Estimated by a model fitted to DFT

Task: estimate the estimated r²SCAN+rVV10 result for W-terminated W2B(001) (CuAl2 structure) covered by Cr(110) (remark: this method has passed no lab check, and failed one on pairs that react).
Answer: ideal work of separation (W_sep) 5.6 J m-2

Q: What does estimated r²SCAN+rVV10 give for CoSn2(101) (I4/mcm) deposited on Mg(0001) (P63/mmc)?
A: The separation work is 1.3 J m-2.